- BaLaCoRuO6 (space group Pnma): ML-r2SCAN+U me* 5.3 m₀
- glassy Ge-Te-Se (42 at.% Te and 8 at.% Se, balance Ge): ML-r2SCAN with HSE06's shift (remark: a learned potential made the glass; this method failed a lab check) predicted Tauc band gap 0.38 eV